At the ML-r²SCAN level, intermetallic HfZr4Cu (P4/mmm, No. 123) shows a lowest plasmon of 16.5 eV. At the ML-r²SCAN level, La3Ti3Mn3Se7 (lanthanum titanium manganese selenide) (P3m1, No. 156) shows a lowest plasmon of 15.8 eV. At the ML-r²SCAN level, intermetallic BaCuCo4 (Pmma, No. 51) shows a lowest plasmon of 9.4 eV. At the ML-r²SCAN level, Ba2Pd4GaAs3 (barium palladium gallium arsenide) (P-4m2, No. 115) shows a lowest plasmon of 12.2 eV. At the ML-r²SCAN level, Sc4ZnGa3Ag4 (C2/m) shows a lowest plasmon of 12.6 eV. At the ML-r²SCAN level, intermetallic ScRuAuGa (F-43m, No. 216) shows a lowest plasmon of 13.9 eV. At the ML-r²SCAN level, La3Mn5Al5ZnSi5 (P-62m, No. 189) shows a lowest plasmon of 14.9 eV. According to ML-r²SCAN, intermetallic MgNb3Ir4 (R-3m, No. 166) has a lowest plasmon of 15.2 eV.